Values estimated by a neural network for materials that may not exist (not calculations):

| Crystal | Space group | Theory | Direct optical absorption onset E_onset at 10 μm⁻¹ [eV] |
|---|---|---|---|
| Ag₆Ba₂Br₁₄Os | I4₁/a, #88 | ML-r2SCAN+rVV10 shifted to the HSE06 gap | 1.5 |